| compound | symmetry | functional | elastic constant C66 [GPa] |
|---|---|---|---|
| C₂H₆ClCuO | P2₁/c | ML-r2SCAN+rVV10 | 8 |
| Mg2Zn10Ga12Fe5Mo | P4/mmm | ML-r2SCAN | 48 |